ML-r²SCAN+rVV10 with HSE06 band edges gives the TiSi2-type RuAl$_{2}$(101)/ferroelectric orthorhombic HfO$_{2}$(210) interface an E$_{v}$(RuAl$_{2}$) - E$_{v}$(HfO$_{2}$) of 4.45 eV. ML-r²SCAN+rVV10 with HSE06 band edges predicts that the cubic BaF$_{2}$(110)/antiperovskite K$_{3}$AuO(110) interface, coincidence cell 2 has an E$_{v}$(BaF$_{2}$) - E$_{v}$(K$_{3}$AuO) of -5.22 eV.